compound & symmetry & system & theory & result \\
\hline
Ba4Al3O10Sb & Amm2, #38 & absolute temperature 300 K & ML-r²SCAN+U & off-diagonal contribution to lattice thermal conductivity in percent 22.5 \\
Mg5P2Te2 & P-3m1, #164 & - & ML-DD-r²SCANH with spin-orbit coupling & DD-r²SCANH direct–fundamental gap difference Eg,dir − Eg 0.708 eV \\
HfZr2V4Ge4 & Pm & - & ML-r²SCAN & K/μ 1.54 \\
Ti5Si4 (001)/Si2CN4 (100) stack & - & - & ML-r²SCAN+rVV10 & interfacial dipole -1.06 eV \\
MnO2 (100)/La2O2S (01-11) stack & - & - & ML-r²SCAN+rVV10 & interfacial dipole 1.98 eV \\
BiScBa3Se6 & R-3c, #167 & - & ML-r²SCAN+rVV10 & F_vib including zero-point energy at 100 K 13.7 meV per atom \\
Ti2ZnFeCo2TcSb3 & P-1 & - & ML-r²SCAN & F_vib including zero-point energy at 1000 K -359 meV per atom \\
Sc4Si2N & I4/mmm & - & ML-r²SCAN & wavelength of the reflectance dip 441 nm \\
Au4TiTc & P4/mmm & - & ML-r²SCAN & maximum plasma energy ħω_p 4.85 eV \\
Bi4Se5Te & C2/m, #12 & - & ML-r²SCAN+rVV10 & predicted band gap volume deformation potential 2.30 eV \\
Ti4H9N9O5 & P-1, #2 & - & ML-HSE & predicted electronic band gap Eg with SOC included 2.98 eV \\
NiTi6Ir & P4/mmm & - & ML-r²SCAN & energy of cohesion 5.33 eV atom⁻¹ \\
Ga5S2Sn2 & P-1 & - & ML-r²SCAN & first (lowest) plasmon energy 15.0 eV \\
KTcO4 & I41/a & at 300 K & ML-r²SCAN & volumetric heat capacity at constant volume 1.87 MJ/(m³ K) \\
Al2La3N5 & Fm-3m, #225 & - & ML-r²SCAN & D_calc 6.06 g cm⁻³ \\
HoAs (100)/AgI (100) stack & - & - & ML-r²SCAN+rVV10 & interfacial dipole -0.88 eV \\
Ir3SrGe7 & R-3c, #167 & - & ML-r²SCAN & Poisson's coefficient ν 0.257 \\
Tl4ZrO4 & P-1 & - & ML-r²SCAN & F_vib including zero-point energy at 200 K 3.1 meV per atom \\
Ca4Pt3RhSr2 & P1, #1 & - & ML-r²SCAN & bandwidth of hyperbolic dispersion 0.000 eV \\
Bi2TiBaB2O9 & Pbam, #55 & - & ML-r²SCAN & below-bandgap Fresnel reflectance 0.128 \\
Pt6NiCo5 & Cmmm, #65 & - & ML-r²SCAN & D_calc 15.9 g cm⁻³ \\
BaAg2GeTe4 & I-42m, #121 & - & ML-r²SCAN & energy of cohesion 3.15 eV atom⁻¹ \\
NbNaN2 & Cc, #9 & - & ML-HSE & refractive index anisotropy (Δn) 0.598 \\
PdMg3Pt2Ga2 & P3m1 & - & ML-r²SCAN & net spin moment 0.000 μB/atom \\